Estimates from a network trained on simulations for possibly hypothetical materials (not calculations).

Within ML-HSE, samarium orthoborate [P21] (remark: 4f levels left out) is found to have an estimated band gap Eg of 6.59 eV.
Cs2NaCdF6 [Fm-3m] was studied in ML-HSE, where its estimated band gap Eg equals 0.00 eV.
Ba4Sr2Sn9O24 [C2/m] was studied in ML-HSE, where its estimated band gap Eg equals 3.68 eV.
C16H16FN3O4 [P-1] was studied in ML-HSE, where its estimated band gap Eg equals 3.46 eV.
Within ML-HSE, MgFe3 [Cmce] is found to have an estimated band gap Eg of 0.00 eV.
Within ML-HSE, ZnGe2(AsO4)3 [R-3c] is found to have an estimated band gap Eg of 0.00 eV.
Within ML-DD-RSH-CAM with spin-orbit coupling, Y2Pt2O5 [P42/m] is found to have an estimated band gap Eg of 3.76 eV.
GaBH4 [F-43m] was studied in ML-HSE, where its estimated band gap Eg equals 4.41 eV.
Within ML-HSE, Lu3SnBi3Sb2O16 [P-3] is found to have an estimated band gap Eg of 4.10 eV.
Within ML-HSE, Si12H11BrN2O2 [P-1] is found to have an estimated band gap Eg of 3.04 eV.
Within ML-DD-RSH-CAM with spin-orbit coupling, ordered Cs2SnI4Br0.25Cl1.75 [I4/mmm] is found to have an estimated band gap Eg of 2.23 eV.
Within ML-HSE, (BrOF2)(VF6) [Pna21] is found to have an estimated band gap Eg of 4.79 eV.
Within ML-HSE, Li3Pb2Al2O8 [P-1] is found to have an estimated band gap Eg of 1.65 eV.
Within ML-HSE, (BrH3OH)2Re4O4Br10·H2O [P21] is found to have an estimated band gap Eg of 2.15 eV.
Rb2KPaSe4 [P2/m] was studied in ML-HSE, where its estimated band gap Eg equals 2.18 eV.
ordered YZrGaTe0.5S7.5As [P3] was studied in ML-HSE, where its estimated band gap Eg equals 1.92 eV.
TbNi2GeP [I4mm] was studied in ML-HSE06 with spin-orbit coupling (remark: 4f levels left out), where its estimated band gap Eg equals 0.00 eV.
TaH2F3 [C2/c] was studied in ML-HSE, where its estimated band gap Eg equals 4.42 eV.
ZnTeS [P213] was studied in ML-HSE, where its estimated band gap Eg equals 1.42 eV.
RbRaTaS4 [P21/m] was studied in ML-HSE, where its estimated band gap Eg equals 3.60 eV.
Within ML-HSE, GeB4O7 [P4/nnc] is found to have an estimated band gap Eg of 5.30 eV.
Ag2SrTiSe4 [I-42m] was studied in ML-HSE, where its estimated band gap Eg equals 1.32 eV.
CaPuCl6 [R-3] was studied in ML-HSE, where its estimated band gap Eg equals 2.71 eV.
Within ML-HSE, C19H15ClN2O [P-1] is found to have an estimated band gap Eg of 3.37 eV.